| formula | symmetry | method | remark | result |
|---|---|---|---|---|
| CuAu (101) bonded to Li2SiO3 (100) | - | ML-r²SCAN+rVV10 | this method failed a lab check | work of separation 0.51 J/m² |
| CaSnTe2 | P4/mmm | ML-r²SCAN+rVV10 | - | shear modulus 27.4 GPa |